Estimates, from a fitted model

Columns: ML-estimated band gap [eV]; ML-estimated total thermal conductivity [W/m·K]; ML-estimated formation enthalpy [eV/atom]; ML-estimated dielectric constant
Zn3S2 is 2.08 1.8 -0.67 13.7
Tl₂SeBr₆ is 2.04 0.47 -0.54 14.0
Lu₄O₂I₅ is 1.23 1.7 -2.10 9.9
Li₀.₉₅Ag₀.₀₅InSe₂ is 2.47 3.2 -0.95 8.7
SnPb₀.₉₅Ba₀.₀₅O₂ is 1.67 1.9 -1.40 21.6
RbTaB₂S₆ (Cc, monoclinic) is 2.26 1.3 -0.94 12.7
Ce9MnO20 is 2.76 7.6 -3.62 24.3
ZnCu₁.₈Li₀.₂SiTe₄ is 1.30 2.6 -0.30 11.8
PIS is 2.31 2.0 -0.18 11.4
Eu0.1Sr0.9MnO3 is 2.03 2.7 -2.59 43.1
Ga₀.₅₇Al₀.₄₃Te₂Cu is 1.54 4.2 -0.41 10.9
Tl₂CoGeSe₄ is 1.26 0.54 -0.39 21.1
CsTbSe₂ is 2.93 1.6 -1.99 11.1
N₂O₂S₃I₄ is 2.21 1.3 -0.05 6.5
ScAg(ZrSe₃)₂ is 0.92 1.0 -1.41 25.9
RbGdZnTe₃ is 2.04 0.9 -1.24 12.5
K₂Cu(SeO₃)₂ is 2.77 1.8 -1.35 7.0
HoNbS₄ is 1.69 1.7 -1.56 18.3
LiLa₉PbO₁₅ is 4.34 1.5 -3.40 34.0
Na₂Sr₃B₁₆O₂₈ is 5.32 2.9 -2.81 6.5
In₁₁.₇As₁₄.₃S₃₈ is 2.06 1.2 -0.41 24.6
Ge₀.₈₉Sn₀.₁₁S is 1.51 1.0 -0.35 23.9
YbCoIn₂O₆ (P2₁/c, monoclinic) is 2.23 3.8 -2.23 19.1
CsCd4In5HgS13 is 2.28 1.1 -0.78 12.5